Estimates, from a fitted model

For each compound: ML-estimated indentation hardness [GPa]; ML-estimated θ_D [K]; ML-estimated enthalpy of formation from the elements [eV/atom]
lanthanum iron phosphide (LaFeP): 6.1 321 -1.06
gallium sulfide (Ga2S): 1.59 303 -0.50
copper manganese antimonide (Cu50Mn33Sb17) (space group #225): 2.84 268 -0.07
lithium samarium europium sulfide (LiSmEuS3): 2.49 288 -2.21
intermetallic CdNi2: 3.84 299 -0.02
La0.95Na0.05F1.9: 3.90 298 -3.87
intermetallic Ru0.95Ir0.05: 3.72 531 0.02
yttrium cobalt carbide (Y2CoC4) (space group #72): 10.5 500 -0.38
Y2Ba2Ge2S9: 2.99 260 -1.71
Co2S3: 6.7 454 -0.53
cadmium mercury telluride (Cd6HgTe7): 0.67 154 -0.46
lanthanum germanide (LaGe6): 2.98 300 -0.28
ErCr2Ge2: 4.40 323 -0.46
Ga2GeSe: 3.97 294 -0.37
magnesium copper titanium oxide (MgCu3Ti4O12) (space group #204): 10.1 620 -2.54
SiGeS3: 1.23 245 -0.60
aluminum gallium chloride (AlGa3Cl12): 1.03 154 -1.50
Hf0.6Nb0.4N: 19.4 494 -1.68
VTiNbCoZrC5: 19.7 677 -0.59
CsCoCl0.75F2.25: 1.94 235 -2.38
Fe0.99Mn0.01 (space group Fm-3m): 2.35 471 0.02
zinc iridium carbide (Zn2Ir2C): 5.7 292 -0.13
YGe2Ir: 4.62 263 -0.82
N0.5Mn0.5F2: 1.26 253 -1.71
TaVS5: 3.18 247 -0.89
Pd3Al9Si: 7.8 419 -0.50
intermetallic ZrPt2 (space group #194): 5.2 255 -1.02
Ce2Ir2Pd4P (space group Fm-3m): 5.2 203 -0.86
thulium phosphide (TmP2): 7.9 353 -1.14
SiO1.2S0.8: 6.3 402 -2.20
intermetallic YbCd2Bi2: 1.22 142 -0.39
MnCo3Ge2: 6.6 392 -0.29